Estimates, from a fitted model

# ML-estimated lattice thermal conductivity [W/(m K)]; ML-estimated incompressibility [GPa]; ML-estimated enthalpy of formation [eV/atom]
Eu2Si5Pt2.7Yb0.3: 3.24 120 -0.92
VSiW2: 15.0 280 -0.30
WS1.7O0.3: 50 64 -0.96
GaNi0.91Ir0.09Sb (F-43m, No. 216): 3.20 100 -0.36
Ge0.1RuSb2Te0.9: 1.33 78 -0.28
Ag0.01Bi2Te2S0.9Se0.1: 0.73 39 -0.22
BNb2PO10: 3.14 80 -2.66
ZnAg0.02Cu1.98GeTe4: 3.43 54 -0.25
CuIn0.72Al0.28Te2: 3.69 46 -0.37
LaCrN3: 9.4 170 -1.02
LiSr2InS4: 1.73 49 -1.74
BaPd4As2: 1.42 100 -0.70
HfBi2Sb2Te8: 0.74 38 -0.32
Zr9Ga2P4: 8.3 140 -1.16
BaTl2Te2: 0.77 25 -0.93
Tl2Mo: 1.86 70 0.29